Compound & Space group & System & Functional & Result \\
\hline
SrAlPO5 & C2/c & - & ML-r²SCAN & isotropic average of the lattice thermal conductivity tensor at 300 K without isotopic disorder (phonon Boltzmann equation, r2SCAN meta-GGA) 6 W m-1 K-1 \\
Sc2Te2S & Ibca & - & ML-r²SCAN & isotropic average of the lattice thermal conductivity tensor at 300 K without isotopic disorder (phonon Boltzmann equation, r2SCAN meta-GGA) 3 W m-1 K-1 \\
Li3YBi2S6 & C2/m & at 300 K & ML-r²SCAN & isotopically pure lattice thermal conductivity 1.2 W m-1 K-1 \\
CsYSeS & P21/m & - & ML-r²SCAN & isotropic average of the lattice thermal conductivity tensor at 300 K without isotopic disorder (phonon Boltzmann equation, r2SCAN meta-GGA) 2.6 W m-1 K-1 \\
BaAs2Se3(PSe4)2 & R-3c & - & ML-r²SCAN & isotropic average of the lattice thermal conductivity tensor at 300 K without isotopic disorder (phonon Boltzmann equation, r2SCAN meta-GGA) 0.3 W m-1 K-1 \\
K2MoO2S2 & C2/c & at 300 K & ML-r2SCAN+rVV10 & isotopically pure lattice thermal conductivity 1.0 W m-1 K-1 \\
Sr2ZnP2 & Ibam & - & ML-r2SCAN+rVV10 & isotropic average of the lattice thermal conductivity tensor at 300 K without isotopic disorder (phonon Boltzmann equation, r2SCAN meta-GGA) 3.0 W m-1 K-1 \\
Ag3Sn2Ge3As6 & I-43m & at 300 K & ML-r²SCAN & isotopically pure lattice thermal conductivity 0.8 W m-1 K-1 \\